ML-PBEsol gives Ir3Zr3Al2 in #25 a G-modulus of 62 GPa.

ML-r2SCAN predicts that AlNiCoHf in #216 has a G-modulus of 96 GPa.

ML-r2SCAN+rVV10 gives CdZn2S3 in #9 a G-modulus of 26.9 GPa.

ML-r2SCAN+rVV10 gives Ba4Sr8Ca4YAsTe16 in I4/m a G-modulus of 23.0 GPa.

ML-r2SCAN gives Bi3Ni4La4Sb5 in #115 a G-modulus of 37.8 GPa.

ML-r2SCAN+rVV10 predicts that TiGeSb6Te12 in #156 has a G-modulus of 19.6 GPa.

ML-r2SCAN predicts that Al4BeSi5N2O14 in #2 has a G-modulus of 94 GPa.

ML-r2SCAN gives KSi2As3 in #160 a G-modulus of 24.3 GPa.